Estimates for ideal, clean interfaces

## rhombohedral RbDyS₂(0001) on rhombohedral CaCN₂(011̄2)
estimated r2SCAN+rVV10 results
work of separation (WoS): 0.18 J m⁻²

## Pm-3m ScRh3(110) on Pnma CaSnO3(010)
estimated r2SCAN+rVV10 results
remark: this method failed a lab check: work of separation
work of separation (WoS): 2.71 J m⁻²

## cubic LaSe(100) on C15 HfMo₂(110)
estimated r2SCAN+rVV10 results
work of separation (WoS): 1.94 J m⁻²

## cubic CoAl(100) on fcc Pd(110)
estimated r2SCAN+rVV10 results
work of separation (WoS): 4.78 J m⁻²

## P-3m1 HfS2(0001) on Pnma BaCeO3(010)
estimated r2SCAN+rVV10 results
work of separation (WoS): 0.64 J m⁻²

## MAX-phase Zr₂InN(0001) on cubic YIr₂(100)
estimated r2SCAN+rVV10 results
work of separation (WoS): 4.23 J m⁻²

## Ca(001) on ReO3(110) (rhenium trioxide structure)
estimated r2SCAN+rVV10 results
remark: this method has passed no lab check, and failed one on pairs that react
interfacial cleavage energy: 2.75 J m⁻²

## hexagonal Ta₃AlC₂(0001) on orthorhombic SrRuO₃(100)
estimated r2SCAN+rVV10 results
work of separation (WoS): 3.46 J m⁻²